Surrogate-model predictions

Crystal; Functional; Work of separation [J/m²]
hexagonal Si3N4(10-10)/orthorhombic CuSbS2(001); estimated r2SCAN+rVV10; 1.2